Crystal & Method & Remark & Predicted optical gap E$_{opt}$ from Tauc extrapolation [eV] \\
\hline
a-Te$_{49}$Ge$_{43}$Zr$_8$ & ML-r2SCAN with HSE06's shift & a learned potential made the glass; this method failed a lab check & 0.52 \\
amorphous Hf63Nb25Y12 oxide & ML-r2SCAN with HSE06's shift & a learned potential made the glass; this method failed a lab check & 4.41 \\
amorphous N50Zr37Ta8Si5 oxide & ML-r2SCAN with HSE06's shift & a learned potential made the glass; this method failed a lab check & 4.26 \\
a-SiO$_2$-K$_2$O-MgO (molar ratio 82.2:8.1:9.7) & ML-r2SCAN with HSE06's shift & a learned potential made the glass; this method failed a lab check & 6.60 \\
amorphous Ta91Mn9 oxide & ML-r2SCAN with HSE06's shift & a learned potential made the glass; this method failed a lab check & 4.48 \\
a-Te$_{58}$Sb$_{34}$Ge$_8$ & ML-r2SCAN with HSE06's shift & a learned potential made the glass; this method failed a lab check & 0.65 \\
a-Al$_2$O$_3$-CaO-SiO$_2$ (molar ratio 38.9:43.1:18.1) & ML-r2SCAN with HSE06's shift & a learned potential made the glass; this method failed a lab check & 5.72 \\
a-Bi$_2$O$_3$-ZnO-Nb$_2$O$_5$ (molar ratio 34.5:56.1:9.4) & ML-r2SCAN with HSE06's shift & a learned potential made the glass; this method failed a lab check & 3.31 \\
a-Se$_{81}$S$_{11}$In$_8$ & ML-r2SCAN with HSE06's shift & a learned potential made the glass; this method failed a lab check & 1.37 \\
a-Sb$_{29}$P$_{26}$La$_{24}$As$_{21}$ & ML-r2SCAN with HSE06's shift & a learned potential made the glass; this method failed a lab check & 1.19 \\
amorphous Ta47Al43Zr10 oxide & ML-r2SCAN with HSE06's shift & a learned potential made the glass; this method failed a lab check & 4.89 \\
a-ZrO$_2$-HfO$_2$-TiO$_2$ (molar ratio 51:29:20) & ML-r2SCAN with HSE06's shift & a learned potential made the glass; this method failed a lab check & 4.40 \\
a-SiO$_2$-B$_2$O$_3$-GeO$_2$ (molar ratio 85.1:10.5:4.4) & ML-r2SCAN with HSE06's shift & a learned potential made the glass; this method failed a lab check & 7.22 \\
a-Ta$_2$O$_5$-Al$_2$O$_3$ (molar ratio 60:40) & ML-r2SCAN with HSE06's shift & a learned potential made the glass; this method failed a lab check & 4.85 \\
amorphous In49Te51 & ML-r2SCAN with HSE06's shift & a learned potential made the glass; this method failed a lab check & 0.98 \\
a-La$_2$O$_3$-Nb$_2$O$_5$ (molar ratio 64:36) & ML-r2SCAN with HSE06's shift & a learned potential made the glass; this method failed a lab check & 4.70 \\
a-Si$_{0.55}$Al$_{0.32}$Zr$_{0.13}$O$_{0.92}$N$_{0.61}$ & ML-r2SCAN with HSE06's shift & a learned potential made the glass; this method failed a lab check & 3.98 \\
amorphous Si43Ti39Hf18 oxide & ML-r2SCAN with HSE06's shift & a learned potential made the glass; this method failed a lab check & 4.46 \\
a-SiO$_2$-ZnO-B$_2$O$_3$ (molar ratio 73.4:20.2:6.4) & ML-r2SCAN with HSE06's shift & a learned potential made the glass; this method failed a lab check & 5.34 \\
a-Se$_{35}$Sb$_{23}$Te$_{22}$Ge$_{20}$ & ML-r2SCAN with HSE06's shift & a learned potential made the glass; this method failed a lab check & 0.88 \\
a-Se$_{51}$Hf$_{26}$Ge$_{23}$ & ML-r2SCAN with HSE06's shift & a learned potential made the glass; this method failed a lab check & 1.74 \\
a-Sb$_{33}$Ga$_{31}$Se$_{31}$S$_5$ & ML-r2SCAN with HSE06's shift & a learned potential made the glass; this method failed a lab check & 0.68 \\
a-Al$_2$O$_3$-SiO$_2$-ZrO$_2$ (molar ratio 25:42.5:32.5) & ML-r2SCAN with HSE06's shift & a learned potential made the glass; this method failed a lab check & 5.64 \\
a-Si$_{0.39}$Ca$_{0.31}$Al$_{0.3}$O$_{0.92}$N$_{0.41}$ & ML-r2SCAN with HSE06's shift & a learned potential made the glass; this method failed a lab check & 5.06 \\